Values estimated by a neural network (not calculations)

## ZnRh2O4 (space group Fd-3m), V on Rh's site, in the growth that favours it most
ML-r2SCAN with HSE06 band edges results
remark: further charges may be stable
formation energy with Fermi level at valence band top (charge +2): -0.90 eV